Machine-learning estimates, not calculations

monoclinic HfO2, Ca on Hf's site next to interstitial Fe; estimated HSE06 (remark: shallow levels aren't counted); +3/+2 transition level relative to the CBM (downward): 5.6 eV